A fitted model's guesses for materials that may not exist (not simulated directly).

a Ga0.6875In0.3125As/Mg0.875Cd0.125Se heterostructure, pseudomorphic on InP(001) was studied in ML-HSE06 + spin-orbit coupling (remark: this method failed a lab check), where its barrier height for electrons going from In0.3125Ga0.6875As to Cd0.125Mg0.875Se equals 0.8 eV.
Within ML-HSE06 + spin-orbit coupling, a Zn0.25Cd0.75S0.5Te0.5/In0.625Al0.375As0.875Sb0.125 heterostructure, pseudomorphic on InP0.75Sb0.25(001) (remark: this method failed a lab check) is found to have a barrier height for electrons going from Zn0.25Cd0.75S0.5Te0.5 to In0.625Al0.375As0.875Sb0.125 of -0.1 eV.
Within ML-HSE06 + spin-orbit coupling, a ZnTe0.25Se0.75/AlP0.125As0.875 heterostructure, pseudomorphic on GaAs(001) (remark: this method failed a lab check) is found to have a barrier height for electrons going from ZnSe0.75Te0.25 to AlAs0.875P0.125 of 0.0 eV.
a GaSb0.9375P0.0625/GaSb0.5625As0.4375 heterostructure, pseudomorphic on GaAs(110) was studied in ML-HSE06 + spin-orbit coupling (remark: this method failed a lab check), where its barrier height for electrons going from GaP0.0625Sb0.9375 to GaAs0.4375Sb0.5625 equals 0.1 eV.